At the ML-r2SCAN+rVV10 level, the C₆H₄Cl₃CsF₂O₃ (211̄) surface [P2₁/m, No. 11] shows a predicted gap at face of 4.36 eV.
According to ML-DFT (r2SCAN), a (102̄) slab of CdVO₂(PO₄) [P2₁/c, No. 14] has a predicted gap at face of 2.26 eV.
At the ML-DFT (r2SCAN) level, the (01-12) surface of Ba3Al2ZrO8 [P-3m1] shows a predicted gap at face of 3.38 eV.
At the ML-DFT (r2SCAN) level, the ZnSO₄ (010) surface [Cmcm, No. 63] shows a predicted gap at face of 4.39 eV.
At the ML-DFT (r2SCAN) level, the Bi₃AlO₆ (100) surface [Cmc2₁, No. 36] shows a predicted gap at face of 2.93 eV.
At the ML-DFT (r2SCAN) level, the (010) surface of Bi2OTe2 [Cmc21] shows a predicted gap at face of 0.79 eV.
At the ML-r2SCAN+U level, the Na₃NdO₃ (100) surface [P1̄, No. 2] (remark: 4f levels left out) shows a predicted gap at face of 2.50 eV.
At the ML-DFT (r2SCAN) level, the Sr₂RhBr₈ (201̄) surface [C2/m, No. 12] shows a predicted gap at face of 0.25 eV.
According to ML-r2SCAN+rVV10, the BeHg₃Te₄ (110) surface [Pmn2₁, No. 31] has a predicted gap at face of 0.51 eV.
According to ML-DFT (r2SCAN), the γ-Li₃PS₄ (110) surface has a predicted gap at face of 3.08 eV.
According to ML-r2SCAN+rVV10, the Sr₃Te₂S (101̄1) surface [P3̄m1, No. 164] has a predicted gap at face of 1.92 eV.
At the ML-DFT (r2SCAN) level, the Sr₃GeN₃ (101̄1) surface [R3̄, No. 148] shows a predicted gap at face of 0.21 eV.
According to ML-DFT (r2SCAN), the InP (101̄0) surface [P6₃mc, No. 186] has a predicted gap at face of 1.04 eV.
According to ML-r2SCAN+rVV10, the ordered In₀.₅Al₀.₅Sb (112) surface [P4̄m2, No. 115] has a predicted gap at face of 0.88 eV.
According to ML-DFT (r2SCAN), the LiYP₂O₇ (100) surface [P2₁, No. 4] has a predicted gap at face of 5.53 eV.
According to ML-r2SCAN+U, the (10-12) surface of CdMnTeO6 [P-31c] has a predicted gap at face of 1.18 eV.